# Properties predicted by machine learning (not simulated directly)

With ML-r2SCAN meta-GGA, we obtain for FrTa(PO4)2 (010) (No. 12) a surface energy of 0.62 J/m2.

With ML-r2SCAN meta-GGA, we obtain for Mg3HfZr3 (P63/m) a plasma frequency of 2.16 eV.

Calculations on erbium-site calcium (Ca_Er) in erbium(III) phosphate (No. 141) (in the growth regime where the defect forms most readily) with ML-r²SCAN with HSE06 band edges (remark: further charges may be stable) yield a formation energy with Fermi level in mid gap of -1.20 eV.

With ML-r²SCAN+rVV10, we obtain for amorphous Si69Ba23K8 oxide (remark: a learned potential made the glass) a formation energy of -3.05 eV/atom.